Estimates for ideal, clean interfaces

Q: What does ML-estimated r²SCAN+rVV10 give for MgTe(10-10) (P6$_{3}$mc) covered by VH$_{2}$(111) (Fm-3m) (remark: this method failed a lab check: work of separation)?
A: The ideal work of separation is 0.54 J m⁻².

Q: What does ML-estimated r²SCAN+rVV10 give for Ti$_{3}$O(0001) (P-31c) covered by Co$_{2}$AlSi$_{2}$(0001) (P-3m1)?
A: The ideal work of separation is 4.43 J m⁻².

Task: estimate the ML-estimated r²SCAN+rVV10 result for a film of Cr(110) on rock salt-type ZrC(001) (remark: this method has passed no lab check, and failed one on pairs that react).
Answer: ideal work of separation 3.28 J m⁻²

Q: What does ML-estimated r²SCAN+rVV10 give for TmMg(100) (Pm-3m) covered by Ta$_{2}$AlC(0001) (P6$_{3}$/mmc)?
A: The ideal work of separation is 3.39 J m⁻².

Task: estimate the ML-estimated r²SCAN+rVV10 result for Sb$_{2}$Te$_{2}$Se(0001) (R-3m) covered by Ca$_{3}$BN$_{3}$(110) (P4/mmm).
Answer: ideal work of separation 0.47 J m⁻²

Q: What does ML-estimated r²SCAN+rVV10 give for CdSe(11-20) (P6$_{3}$mc) covered by HoHg(110) (Pm-3m) (remark: this method failed a lab check: work of separation)?
A: The ideal work of separation is 1.44 J m⁻².

Task: estimate the ML-estimated r²SCAN+rVV10 result for Fm-3m LaSe(100) on Pbcn FeAl3Si2(100).
Answer: ideal work of separation 1.33 J m⁻²

Q: What does ML-estimated r²SCAN+rVV10 give for Pt(111) on Nb2O5(110) (B-type pentoxide structure) (remark: this method failed a lab check: a work of adhesion's change between two substrates)?
A: The ideal work of separation is 1.11 J m⁻².

Task: estimate the ML-estimated r²SCAN+rVV10 result for SrAgP(10-10) (P6$_{3}$/mmc) covered by VB$_{2}$(10-12) (P6/mmm) (remark: this method failed a lab check: work of separation).
Answer: ideal work of separation 1.71 J m⁻²

Task: estimate the ML-estimated r²SCAN+rVV10 result for I4/mmm Bi2O2Te(103) on R-3m AgScO2(01-12).
Answer: ideal work of separation 0.81 J m⁻²

Q: What does ML-estimated r²SCAN+rVV10 give for ZnIn$_{2}$Te$_{4}$(100) (I-4) covered by NbAu$_{2}$(10-10) (P6/mmm) (remark: this method failed a lab check: work of separation)?
A: The ideal work of separation is 1.88 J m⁻².

Q: What does ML-estimated r²SCAN+rVV10 give for Pm-3m YAg(100) on I41/amd CaCrO4(101) (remark: this method failed a lab check: work of separation)?
A: The ideal work of separation is 3.73 J m⁻².

Task: estimate the ML-estimated r²SCAN+rVV10 result for Pm-3m ErMg(111) on Pm-3m TiIr3(100).
Answer: ideal work of separation 4.31 J m⁻²

Task: estimate the ML-estimated r²SCAN+rVV10 result for Sr$_{3}$SnO(100) (Pm-3m) covered by ScSi(111) (Cmcm).
Answer: ideal work of separation 1.34 J m⁻²

Task: estimate the ML-estimated r²SCAN+rVV10 result for Pm-3m VTc(100) on F-43m SiC(110) (remark: this method failed a lab check: work of separation).
Answer: ideal work of separation 4.83 J m⁻²

Task: estimate the ML-estimated r²SCAN+rVV10 result for NiSb(10-10) (P6$_{3}$/mmc) covered by NiSi$_{2}$(111) (Fm-3m).
Answer: ideal work of separation 1.27 J m⁻²

Task: estimate the ML-estimated r²SCAN+rVV10 result for MgAl$_{2}$O$_{4}$(100) (Fd-3m) covered by Li(100) (Im-3m) (remark: this method failed a lab check: work of separation).
Answer: ideal work of separation 1.94 J m⁻²

Q: What does ML-estimated r²SCAN+rVV10 give for a film of NiAl(110) on C(111) (diamond type) (remark: this method failed its lab check)?
A: The ideal work of separation is 1.17 J m⁻².

Q: What does ML-estimated r²SCAN+rVV10 give for P63/mmc GaS(0001) on R-3m B6P(0001)?
A: The ideal work of separation is 1.01 J m⁻².

Q: What does ML-estimated r²SCAN+rVV10 give for RbCaF$_{3}$(100) (Pm-3m) covered by RuO$_{2}$(110) (P4$_{2}$/mnm) (remark: this method failed a lab check: work of separation)?
A: The ideal work of separation is 1.18 J m⁻².

Task: estimate the ML-estimated r²SCAN+rVV10 result for a film of Ta(110) on O-ended delafossite-type PtCoO$_{2}$(0001) (remark: this method has passed no lab check, and failed one on pairs that react).
Answer: ideal work of separation 5.25 J m⁻²

Task: estimate the ML-estimated r²SCAN+rVV10 result for CaF$_{2}$(111) (Fm-3m) covered by Co$_{2}$Si(100) (Pnma) (remark: this method failed a lab check: work of separation).
Answer: ideal work of separation 1.22 J m⁻²

Task: estimate the ML-estimated r²SCAN+rVV10 result for P63/mmc Ti(0001) on I41/a CaZnF4(112) (remark: this method failed a lab check: work of separation).
Answer: ideal work of separation 2.15 J m⁻²

Task: estimate the ML-estimated r²SCAN+rVV10 result for AlN(10-10) (P6$_{3}$mc) covered by NbAs(001) (I4$_{1}$md) (remark: this method failed a lab check: work of separation).
Answer: ideal work of separation 2.9 J m⁻²